Values estimated by a neural network for real and hypothetical materials:

Sb31Te69 glass (at.%) by ML-r2SCAN with HSE06's shift (remark: a learned potential made the glass; this method failed a lab check) → estimated E_Tauc 0.6 eV